ML-r2SCAN with HSE06's shift gives melt-quenched amorphous lanthanum silicon oxynitride (La₀.₅₄Si₀.₄₆O₁.₂₅₈N₀.₃₁₅) (remark: a learned potential made the glass; this method failed a lab check) a predicted Tauc gap of 4.5 eV. ML-r2SCAN with HSE06's shift gives melt-quenched amorphous silicon zirconium calcium yttrium oxynitride (Si₀.₅₉Zr₀.₂Ca₀.₁₆Y₀.₀₅O₀.₉₆₅N₀.₅₆₇) (remark: a learned potential made the glass; this method failed a lab check) a predicted Tauc gap of 4.0 eV. ML-r2SCAN with HSE06's shift predicts that melt-quenched amorphous silicon aluminum boron oxynitride (Si₀.₅₉Al₀.₂₅B₀.₁₆O₀.₇₇N₀.₆₈₃) (remark: a learned potential made the glass; this method failed a lab check) has a predicted Tauc gap of 5.2 eV. ML-r2SCAN with HSE06's shift gives melt-quenched amorphous Ta₀.₇₂Ti₀.₁₉Hf₀.₀₉O₂.₃₆ (remark: a learned potential made the glass; this method failed a lab check) a predicted Tauc gap of 4.4 eV. ML-r2SCAN with HSE06's shift predicts that a-Nb₀.₆₂Sb₀.₂Si₀.₁₈ (remark: a learned potential made the glass; this method failed a lab check) has a predicted Tauc gap of 2.7 eV. ML-r2SCAN with HSE06's shift predicts that melt-quenched amorphous Ge₀.₅₄Pb₀.₂₆Hf₀.₁₃P₀.₀₇O₁.₇₈ (remark: a learned potential made the glass; this method failed a lab check) has a predicted Tauc gap of 4.4 eV. ML-r2SCAN with HSE06's shift predicts that amorphous Ge39Se26Te35 (remark: a learned potential made the glass; this method failed a lab check) has a predicted Tauc gap of 0.7 eV. ML-r2SCAN with HSE06's shift predicts that melt-quenched amorphous calcium silicon oxynitride (Ca₀.₅₅Si₀.₄₅O₀.₅₈N₀.₅₈) (remark: a learned potential made the glass; this method failed a lab check) has a predicted Tauc gap of 4.3 eV. ML-r2SCAN with HSE06's shift predicts that melt-quenched amorphous Te₀.₆₅Ge₀.₂₁Se₀.₁₄ (remark: a learned potential made the glass; this method failed a lab check) has a predicted Tauc gap of 0.7 eV. ML-r2SCAN with HSE06's shift predicts that melt-quenched amorphous Ge₀.₄₃Si₀.₂₁Al₀.₁₈B₀.₁₈O₁.₈₂ (remark: a learned potential made the glass; this method failed a lab check) has a predicted Tauc gap of 5.3 eV. ML-r2SCAN with HSE06's shift gives melt-quenched amorphous Si₀.₆₈La₀.₃₂O₁.₈₄ (remark: a learned potential made the glass; this method failed a lab check) a predicted Tauc gap of 6.5 eV. ML-r2SCAN with HSE06's shift predicts that amorphous Ge68Nb27Ti5 oxide (remark: a learned potential made the glass; this method failed a lab check) has a predicted Tauc gap of 4.7 eV. ML-r2SCAN with HSE06's shift gives melt-quenched amorphous Lu₀.₆₅Na₀.₃P₀.₀₅O₁.₂₅ (remark: a learned potential made the glass; this method failed a lab check) a predicted Tauc gap of 4.6 eV. ML-r2SCAN with HSE06's shift predicts that melt-quenched amorphous Te₀.₅₅Si₀.₁₉Ge₀.₁₅Se₀.₁₁ (remark: a learned potential made the glass; this method failed a lab check) has a predicted Tauc gap of 0.9 eV. ML-r2SCAN with HSE06's shift gives melt-quenched amorphous S₀.₄₈Ge₀.₃₈Sb₀.₁₄ (remark: a learned potential made the glass; this method failed a lab check) a predicted Tauc gap of 0.9 eV. ML-r2SCAN with HSE06's shift gives amorphous Si41Ga40Sn19 oxide (remark: a learned potential made the glass; this method failed a lab check) a predicted Tauc gap of 3.8 eV. ML-r2SCAN with HSE06's shift predicts that melt-quenched amorphous Ti₀.₆₂Si₀.₂₅Ga₀.₀₇P₀.₀₆O₂ (remark: a learned potential made the glass; this method failed a lab check) has a predicted Tauc gap of 4.3 eV. ML-r2SCAN with HSE06's shift predicts that amorphous Si53B44P3 oxide (remark: a learned potential made the glass; this method failed a lab check) has a predicted Tauc gap of 8.2 eV. ML-r2SCAN with HSE06's shift predicts that melt-quenched amorphous B₀.₅₂Li₀.₄₈O₁.₀₂ (remark: a learned potential made the glass; this method failed a lab check) has a predicted Tauc gap of 7.0 eV. ML-r2SCAN with HSE06's shift gives melt-quenched amorphous hafnium lanthanum aluminum oxynitride (Hf₀.₅₆La₀.₂₆Al₀.₁₈O₁.₂₇₃N₀.₃₃₈) (remark: a learned potential made the glass; this method failed a lab check) a predicted Tauc gap of 4.0 eV. ML-r2SCAN with HSE06's shift gives melt-quenched amorphous Mg₀.₄₈Zn₀.₂₂Ga₀.₁₇W₀.₁₃O₁.₃₄ (remark: a learned potential made the glass; this method failed a lab check) a predicted Tauc gap of 4.1 eV. ML-r2SCAN with HSE06's shift predicts that melt-quenched amorphous silicon aluminum oxynitride (Si₀.₅₃Al₀.₄₇O₁.₆₃₆N₀.₀₈₆) (remark: a learned potential made the glass; this method failed a lab check) has a predicted Tauc gap of 6.1 eV. ML-r2SCAN with HSE06's shift gives melt-quenched amorphous Se₀.₆₅Si₀.₂₃Ga₀.₁₂ (remark: a learned potential made the glass; this method failed a lab check) a predicted Tauc gap of 2.2 eV. ML-r2SCAN with HSE06's shift gives melt-quenched amorphous Se₀.₆₃In₀.₂₆Sb₀.₁₁ (remark: a learned potential made the glass; this method failed a lab check) a predicted Tauc gap of 1.4 eV. ML-r2SCAN with HSE06's shift gives amorphous La64Mg36 oxide (remark: a learned potential made the glass; this method failed a lab check) a predicted Tauc gap of 4.9 eV. ML-r2SCAN with HSE06's shift predicts that melt-quenched amorphous As₀.₆₅Sb₀.₁₉Si₀.₁₆ (remark: a learned potential made the glass; this method failed a lab check) has a predicted Tauc gap of 0.8 eV. ML-r2SCAN with HSE06's shift gives melt-quenched amorphous Se₀.₄₁Te₀.₃₂Ge₀.₂₇ (remark: a learned potential made the glass; this method failed a lab check) a predicted Tauc gap of 1.0 eV. ML-r2SCAN with HSE06's shift predicts that melt-quenched amorphous Ge₀.₄₅Se₀.₂₇Ga₀.₂Ag₀.₀₈ (remark: a learned potential made the glass; this method failed a lab check) has a predicted Tauc gap of 0.4 eV. ML-r2SCAN with HSE06's shift gives melt-quenched amorphous aluminum magnesium oxynitride (Al₀.₇Mg₀.₃O₀.₆₇₅N₀.₄₅) (remark: a learned potential made the glass; this method failed a lab check) a predicted Tauc gap of 3.9 eV. ML-r2SCAN with HSE06's shift gives melt-quenched amorphous Al₀.₅₂Te₀.₃₉Ti₀.₀₉O₁.₇₄ (remark: a learned potential made the glass; this method failed a lab check) a predicted Tauc gap of 3.9 eV. ML-r2SCAN with HSE06's shift predicts that melt-quenched amorphous silicon yttrium titanium oxynitride (Si₀.₇Y₀.₁₈Ti₀.₁₂O₀.₈₂N₀.₇₂₇) (remark: a learned potential made the glass; this method failed a lab check) has a predicted Tauc gap of 3.6 eV. ML-r2SCAN with HSE06's shift gives melt-quenched amorphous zirconium lanthanum oxynitride (Zr₀.₇₃La₀.₂₇O₁.₃₅₆N₀.₃₃₉) (remark: a learned potential made the glass; this method failed a lab check) a predicted Tauc gap of 3.6 eV.